Properties predicted by machine learning for known or invented materials (not simulated directly):

* Sc5RuSi2 (#140): ML-r2SCAN meta-GGA spin polarisation of the current 0 %